Estimates from a network trained on simulations for real and hypothetical materials (not calculations):

When EuNi2As2 (space group I4/mmm) is calculated with ML-r2SCAN, the intensity reflection coefficient at 550 nm is 46.1 %.
We ran ML-r2SCAN on Zr2Zn2GaGe2 (space group Pnma) and found that its intensity reflection coefficient at 550 nm is 52.3 %.
When DyZnGaGe2 (space group I-4m2) is calculated with ML-r2SCAN, the intensity reflection coefficient at 550 nm is 57.4 %.
We ran ML-r2SCAN on Y3Au2Sn4 (space group C2/m) and found that its intensity reflection coefficient at 550 nm is 51.8 %.
When ZrAlGa (space group P4/nmm) is calculated with ML-r2SCAN, the intensity reflection coefficient at 550 nm is 52.5 %.
When Ni2PtSi (space group Pmm2) is calculated with ML-r2SCAN, the intensity reflection coefficient at 550 nm is 57.1 %.
We ran ML-r2SCAN on Ba4La4V3Cu3Pt2 (space group Amm2) and found that its intensity reflection coefficient at 550 nm is 52.2 %.
We ran ML-r2SCAN on Ca3Pd3Se (space group Cmcm) and found that its intensity reflection coefficient at 550 nm is 41.1 %.